Machine-learning estimates, not calculations

Crystal	Symmetry	Case	Method	Result
HfO2	Pca21	Lu on Hf's site next to Ti on Hf's site	ML-estimated HSE06	pairing energy (positive = bound) for Fermi level at the host's own trapped hole's level 0.05 eV
α-Al2O3	R-3c	defect pair of zirconium incorporated on the aluminum sublattice and niobium incorporated on the aluminum sublattice	surrogate HSE06	pairing energy (positive = bound) for Nb_Al^{2+} + Zr_Al^{+} ⇌ (Nb_Al–Zr_Al)^{3+} -0.71 eV
wurtzite GaN	-	defect pair of yttrium incorporated on the gallium sublattice and fluorine incorporated on the nitrogen sublattice	ML-HSE06	pairing energy (positive = bound) for neutral defects 0.8 eV
Si-I	-	defect pair of an iron interstitial defect and a substitutional silver atom	ML-HSE06	pairing energy (positive = bound) for Ag_Si^{-} + Fe_i^{0} ⇌ (Ag_Si–Fe_i)^{-} 1.15 eV
beta-Ga2O3	C2/m	As on Ga's site next to P on Ga's site	ML-predicted HSE06	pairing energy (positive = bound) for As_Ga^{2+} + P_Ga^{2+} ⇌ (As_Ga–P_Ga)^{4+} -1.16 eV
beta-SiC	-	defect pair of a sodium interstitial defect and antimony incorporated on the carbon sublattice	estimated HSE06	pairing energy (positive = bound) for Sb_C^{+} + Na_i^{+} ⇌ (Sb_C–Na_i)^{2+} -0.18 eV
zincblende Si0.5Ge0.5	F-43m	defect pair of arsenic incorporated on the silicon sublattice and arsenic incorporated on the germanium sublattice, an ordered alloy	ML-HSE06	pairing energy (positive = bound) for As_Ge^{+} + As_Si^{+} + 2 e⁻ ⇌ (As_Ge–As_Si)^{0} 0.44 eV
zinc-blende GaAs	F-43m	Se on As's site next to interstitial Na	ML-estimated HSE06	pairing energy (positive = bound) for neutral defects -0.06 eV
cubic diamond (C)	-	defect pair of a vanadium interstitial defect and a sodium interstitial defect	surrogate HSE06	pairing energy (positive = bound) for Na_i^{+} + vanadium_i^{0} ⇌ (Na_i–vanadium_i)^{+} 1.16 eV
ZB InP	-	defect pair of tantalum incorporated on the indium sublattice and tin incorporated on the indium sublattice	ML-estimated HSE06	pairing energy (positive = bound) for Sn_In^{+} + Ta_In^{2+} ⇌ (Sn_In–Ta_In)^{3+} -0.58 eV
wurtzite ZnO	-	defect pair of a carbon interstitial defect and strontium incorporated on the zinc sublattice	surrogate HSE06	pairing energy (positive = bound) for Sr_Zn^{0} + C_i^{2+} ⇌ (Sr_Zn–C_i)^{2+} 0.17 eV